At the ML-HSE06 level, Ge7H5Br2ClO2 in #2 shows an estimated band gap with SOC of 2.6 eV.
According to ML-r²SCAN, Au2OsIn in F-43m has a bulk-to-shear modulus ratio of 5.6.